Predictions of a model fitted to DFT for real and hypothetical materials (not simulated directly).

ML-r2SCAN meta-GGA gives Au$_6$CrRuSb$_4$ (space group P-62m, no. 189) a bulk modulus of 108 GPa. ML-r²SCAN+U predicts that C$_2$FLi$_2$MnO$_7$ (space group P-1, no. 2) has a bulk modulus of 47 GPa. ML-r2SCAN meta-GGA predicts that AlGePd$_2$ (space group P2$_1$/m, no. 11) has a bulk modulus of 142 GPa. ML-r2SCAN meta-GGA predicts that La$_2$Pd$_2$Sn (space group P4/mbm, no. 127) has a bulk modulus of 79 GPa.